Approximate values from a learned model for known or invented materials.

Crystal & Space group & Functional & Result \\
\hline
Gd$_8$Lu$_7$VO$_{24}$ & C2 & ML-r2SCAN meta-GGA & electronic permittivity by r2SCAN 4.14 \\
Li$_4$Hf$_5$O$_{12}$ & P$\bar{3}$m1 & ML-HSE06, on the structure from r2SCAN & electronic permittivity in HSE06 3.53 \\
TcSeS & P-3m1 & ML-HSE06 hybrid DFT & electronic permittivity 12.4 \\
Li4CoPtO6 & C2 & ML-r2SCAN+U and HSE06 & electronic permittivity 5.41 \\
K2La2ZrO6 & Cmcm & ML-HSE06 hybrid DFT & electronic permittivity 3.23 \\
MnIn$_2$F$_6$ & Pnma & ML-HSE06 hybrid DFT & electronic permittivity 2.87 \\
C10H12BrNO3S & P21 & ML-HSE06 hybrid DFT & electronic permittivity 2.71 \\
CoFeTe2O6 & P1 & ML-HSE06 hybrid DFT & electronic permittivity 4.49 \\
CuBeGaSe$_3$ & Cc & ML-r2SCAN meta-GGA & electronic permittivity by r2SCAN 7.80 \\
C$_{11}$H$_{16}$O$_6$ & P2$_1$ & ML-r2SCANh & electronic permittivity 2.37 \\
AgB$_5$Se$_8$ & I$\bar{4}$m2 & ML-r2SCAN and r2SCAN+rVV10 & electronic permittivity 7.47 \\
Nb$_2$InGaSn$_2$O$_{12}$ & P4$_2$nm & ML-HSE06 hybrid DFT & electronic permittivity 4.47 \\